Surrogate-model predictions for possibly hypothetical materials (not simulated directly)

ML-r2SCAN+rVV10 and r2SCAN predicts that O6Se2Zr (P-3m1, No. 164) has a hole effective mass including the polaron correction of 5.5 m_0.

ML-r2SCAN gives Ba2Sb4Si (I-42d, No. 122) a hole effective mass including the polaron correction of 0.66 m_0.

ML-r2SCAN gives In2O5Sr2 (R3m, No. 160) a hole effective mass including the polaron correction of 4.3 m_0.

ML-r2SCAN+rVV10 and r2SCAN predicts that CsS2Y (R-3m, No. 166) has a hole effective mass including the polaron correction of 1.52 m_0.

ML-r2SCAN+rVV10 and r2SCAN predicts that Ca9Ho6S20Zn2 (F-43m, No. 216) has a hole effective mass including the polaron correction of 2.01 m_0.

ML-r2SCAN predicts that HfZr6TiO16 (Pca21) has a hole effective mass including the polaron correction of 6.3 m_0.

ML-r2SCAN+rVV10 and r2SCAN predicts that AlSSe (P-1, No. 2) has a hole effective mass including the polaron correction of 1.69 m_0.

ML-r2SCAN+rVV10 and r2SCAN predicts that CdLiRbSe2 (I-4m2, No. 119) has a hole effective mass including the polaron correction of 1.63 m_0.

ML-r2SCAN predicts that Ca2CdS5Zn2 (P-1, No. 2) has a hole effective mass including the polaron correction of 1.56 m_0.

ML-r2SCAN gives BiNaOSr2 (P4/mmm, No. 123) a hole effective mass including the polaron correction of 0.254 m_0.

ML-r2SCAN gives Mg16TeSe8S7 (I-42m) a hole effective mass including the polaron correction of 2.35 m_0.

ML-r2SCAN gives AgAlSTe (Cc, No. 9) a hole effective mass including the polaron correction of 0.55 m_0.

ML-r2SCAN gives CdGeLi2SSe3 (Cm, No. 8) a hole effective mass including the polaron correction of 0.96 m_0.

ML-r2SCAN+rVV10 and r2SCAN gives KLaS2 (R-3m) a hole effective mass including the polaron correction of 2.68 m_0.

ML-r2SCAN+rVV10 and r2SCAN gives RbS2Tb (R-3m, No. 166) a hole effective mass including the polaron correction of 1.35 m_0.

ML-r2SCAN+U predicts that CaNiO3 (P6_3mc, No. 186) has a hole effective mass including the polaron correction of 3.60 m_0.